## (100)-oriented intermetallic ZrCrNi4 surface (F-43m, #216)
ML-r2SCAN meta-GGA results
workfunction: 4.5 eV

## Mn7SnN2 (P4/mmm), (111) surface
ML-r2SCAN meta-GGA results
workfunction: 4.4 eV

## HfZrCo4 (P6/mmm), (11-21) surface
ML-DFT (PBEsol) results
workfunction: 4.2 eV

## (100)-oriented intermetallic Ca4Y4RhAu2 surface (Cmmm, #65)
ML-r2SCAN meta-GGA results
workfunction: 2.8 eV

## (101)-oriented intermetallic TiAg15 surface (Pmmm, #47)
ML-r2SCAN meta-GGA results
workfunction: 4.3 eV

## magnesium silver silicide Mg2AgSi (P4/mmm, #123), (001) face
ML-r2SCAN meta-GGA results
workfunction: 4.1 eV

## K3Sb2 (C2/c), (021) surface
ML-r2SCAN+rVV10 results
workfunction: 2.4 eV

## (0001)-oriented intermetallic Dy2Mn3Co7 surface (P-3m1, #164)
ML-r2SCAN meta-GGA results
workfunction: 2.9 eV

## (110)-oriented intermetallic HfAl3 surface (I4/mmm, #139)
ML-r2SCAN meta-GGA results
workfunction: 4.0 eV

## LiV2S4 (Fd-3m), (111) surface
ML-r2SCAN meta-GGA results
workfunction: 4.4 eV

## cobalt nickel boride CoNiB (Fmmm, #69), (010) face
ML-r2SCAN meta-GGA results
workfunction: 4.9 eV

## (010)-oriented KCa5GaPo2Ge3 surface (Cmm2, #35)
ML-r2SCAN meta-GGA results
workfunction: 2.1 eV

## (010)-oriented intermetallic Fe8Co2Rh surface (C2/m, #12)
ML-r2SCAN meta-GGA results
workfunction: 4.8 eV

## ruthenium gold bismuth antimonide RuAu5Bi3Sb9 (P-3, #147), (20-21) face
ML-r2SCAN meta-GGA results
workfunction: 4.5 eV

## (211)-oriented ordered IrGa0.75Al0.25 surface (Im-3m, #229)
ML-r2SCAN meta-GGA results
workfunction: 4.9 eV

## (01-12)-oriented GaGePo surface (R-3m, #166)
ML-r2SCAN meta-GGA results
workfunction: 4.5 eV

## (100)-oriented intermetallic La4Mn7Ga7Ir10 surface (Aea2, #41)
ML-r2SCAN meta-GGA results
workfunction: 3.5 eV

## Mn3Ta2C4 (C2/m), (31-2) surface
ML-r2SCAN meta-GGA results
workfunction: 4.1 eV

## (331)-oriented Cu2MnAl-type Ti2MnAl surface
ML-r2SCAN meta-GGA results
workfunction: 4.1 eV

## (11-21)-oriented intermetallic Sr2Pb surface (P-62m, #189)
ML-r2SCAN meta-GGA results
workfunction: 2.8 eV

## (001)-oriented intermetallic Ba8PtRh2 surface (C2/m, #12)
ML-r2SCAN meta-GGA results
workfunction: 2.3 eV

## Ru4Pd (I4/m), (101) surface
ML-r2SCAN meta-GGA results
workfunction: 4.5 eV

## (113)-oriented intermetallic Y3Rh2Pd surface (P4/mmm, #123)
ML-r2SCAN meta-GGA results
workfunction: 3.2 eV

## niobium sulfide Nb5S8 (C2/m, #12), (40-1) face
ML-r2SCAN+rVV10 results
workfunction: 5.0 eV